ML estimates:

Compound & Method & Remark & Result \\
\hline
junction between In0.1875Al0.5625Ga0.25N and AlN on GaN(0001) & ML-HSE06+SOC & this method failed a lab check & conduction band step from In0.1875Al0.5625Ga0.25N to AlN 1.32 eV \\
In0.4375Ga0.5625As/Al0.5625Ga0.4375As0.9375Sb0.0625 on GaP(001) & ML-HSE06+SOC & this method failed a lab check & conduction band step from In0.4375Ga0.5625As to Al0.5625Ga0.4375As0.9375Sb0.0625 0.23 eV \\
junction between InAs and In0.125Ga0.875As0.125Sb0.875 on InP(001) & ML-HSE06+SOC & this method failed a lab check & conduction band step from InAs to In0.125Ga0.875As0.125Sb0.875 0.86 eV \\
junction between In0.25Ga0.75As0.5625P0.4375 and In0.25Al0.75P on GaAs(001) & ML-HSE06+SOC & this method failed a lab check & conduction band step from In0.25Ga0.75As0.5625P0.4375 to In0.25Al0.75P -0.08 eV \\